compound, symmetry, system, theory, remark, result
tetragonal CrNi3Pd, "P4mm, No. 99", -, ML-r2SCAN, -, shear elastic modulus 85 GPa
tetragonal Ti6Mn2N, "I4/mmm, No. 139", -, ML-r2SCAN, -, heat of formation -0.49 eV/atom
cubic Sc2O3 (scandium sesquioxide), "Ia-3, No. 206", oxygen-site nitrogen (N(O)), ML-r2SCAN with HSE06 band edges, further charges may be stable, charge-state transition level (0/−1) referenced to the VBM 2.16 eV
Cd0.1875Mg0.8125S/MgS on Si(001), -, -, ML-HSE06+SOC, this method failed a lab check, band offset VBM(Cd0.1875Mg0.8125S) − VBM(MgS) 0.27 eV
"S-Ge-As-In glass (23 at.% Ge, 21 at.% As and 3 at.% In, balance S)", -, -, ML-r2SCAN, a learned potential made the glass, static dielectric constant 9.7
trigonal LiTi3Te6, "P-3m1, No. 164", -, ML-r2SCAN, -, bulk modulus B 27.8 GPa
SrNiBi2, P4/nmm, -, ML-PBEsol+SOC, -, ρ(300 K) 43.6 uOhm cm
"Sc3RuC4–Si(111) interface, with segregated Ca", -, -, ML-r2SCAN, -, areal energy density of the interface 0.09 J/m²
"LaInO3/SrZr0.25Ti0.75O3 heterojunction, (001) orientation, at the in-plane lattice constant of SrTiO3", -, -, an ML model of a dielectric-dependent hybrid+SOC, this method failed a lab check, band offset CBM(SrZr0.25Ti0.75O3) − CBM(LaInO3) -1.56 eV
monoclinic Sb2Te3 (diantimony tritelluride), "C2/m, No. 12", antimony antisite on the tellurium site (Sb(Te)), ML-r2SCAN+rVV10 with HSE06 band edges, further charges may be stable, charge-state transition level (+1/0) referenced to the VBM 0.19 eV
C12H8Br2O, Ccc2, -, ML-r2SCAN+rVV10, -, me* 4.7 m_0
PdTe2/1L SnS contact, -, -, ML-r2SCAN+rVV10 with HSE06 band edges, this method failed a lab check, n-SBH 1.31 eV
"Se-Si-Sb glass (15 at.% Si and 9 at.% Sb, balance Se)", -, -, ML-r2SCAN+D3, a learned potential made the glass, predicted E_gap (excl. tail states) 1.65 eV
cubic LaRuSn3, "Pm-3n, No. 223", "neutral missing tin atom (V(Sn)), Sn-rich chemical potentials", ML-r2SCAN, -, formation enthalpy 1.10 eV
orthorhombic Li4SrO, "Pmmm, No. 47", "neutral missing lithium atom (V(Li)), Li-rich chemical potentials", ML-r2SCAN, -, formation enthalpy 0.62 eV
orthorhombic GaCrSiO5(013) surface, "Pnnm, No. 58", -, ML-r2SCAN, -, surface formation energy 1.22 J/m²
Fm-3m Au(111) on P-3m1 SnS2(0001), -, -, ML-r2SCAN+rVV10 with HSE06 band edges, this method failed a lab check, n-SBH 0.26 eV
monoclinic BTe2(11-3) surface, "P2_1/c, No. 14", from the bulk band edges, ML-r2SCAN+rVV10, -, ionization potential (IP) 4.97 eV
cubic TiTaMnSi, "F-43m, No. 216", -, ML-r2SCAN, -, heat of formation -0.35 eV/atom
hexagonal YZnIn, "P-62m, No. 189", "neutral missing indium atom (V(In)), In-rich chemical potentials", ML-r2SCAN, -, formation enthalpy 2.12 eV
monoclinic Pb2P2Se6 (lead selenohypodiphosphate), "P2_1/c, No. 14", -, ML-GW (G₀W₀@r2SCAN), -, predicted VBM–CBM gap 2.48 eV
monolayer BiOI on Sn(100), -, -, ML-r2SCAN+rVV10 with HSE06 band edges, this method failed a lab check, n-SBH -0.34 eV
"Ge-Sb-Se glass (37 at.% Sb and 22 at.% Se, balance Ge)", -, -, ML-r2SCAN with HSE06's shift, a learned potential made the glass; this method failed a lab check, predicted Tauc gap 0.27 eV
tetragonal TaTiSb, "P4/nmm, No. 129", -, ML-r2SCAN, -, bulk modulus B 122 GPa